About these data: all values are estimated by a machine-learned model of the named method and are neither calculated nor measured. Some random noise has been added.

System: the Fe–Li complex (Fe_{i}–Li_{i}) in 2H-tungsten diselenide (P6_3/mmc); functional: ML-hybrid DFT (HSE06); binding energy for neutral pair from neutral constituents (energy released on pairing): about 1.05 eV.
Within ML-hybrid DFT (HSE06), the pairing energy for neutral defects (positive if bound) for the Nb-Si pair (Nb$_\text{i}$–Si$_\text{O}$) in wurtzite OZn comes to 3.4 eV.
For Cr in an interstitial position complexed with Al in an interstitial position (Cr_i–Al_i) in ceria (CeO2) (Fm-3m, #225), the ML-hybrid DFT (HSE06) complex binding energy (neutral pair from neutral constituents, isolated defects minus complex) is 0.8 eV.
If you need the pairing energy for neutral pair from neutral constituents (> 0 is attractive) for the Zr_i-Ta_Cu complex in cuprite Cu2O, ML-hybrid DFT (HSE06) gives about 1.1 eV.
In ML-hybrid DFT (HSE06), the binding energy (positive if they attract) (between neutral defects) associated with interstitial Ta next to interstitial Zn in InGaZnO4 (P2/m, an ordered alloy) is about -0.8 eV.
For a system consisting of S_N-S_N in wurtzite AlN (P6_3mc, No. 186), the ML-hybrid DFT (HSE06) association energy for neutral pair from neutral constituents (positive = bound) is 0.7 eV.
The ML-hybrid DFT (HSE06) value of the binding energy of the complex for neutral pair from neutral constituents (> 0 is attractive) for the Pt_i-Nb_i associate in GaN is 2.0 eV.
The short answer is that the ML-hybrid DFT (HSE06) Eb (> 0 is attractive) for neutral pair from neutral constituents for B on C's site next to Co on C's site in C (Fd-3m) is 2.1 eV.
In ML-hybrid DFT (HSE06), the pair binding energy (positive if bound) for neutral pair from neutral constituents associated with an interstitial carbon atom adjacent to an interstitial gold atom in α-quartz germania (P3121) is about 1.5 eV.
Q: What is the ML-hybrid DFT (HSE06) complex binding energy for neutral pair from neutral constituents (positive means attraction) for a Sc interstitial defect complexed with a Ti monovacancy in rutile (TiO2)? A: about 8.21 eV.
Based on ML-hybrid DFT (HSE06), the pairing energy (> 0 is attractive) for neutral pair from neutral constituents for a vacancy of C next to interstitial Fe in 3C-SiC (F-43m) is estimated at 4.29 eV.
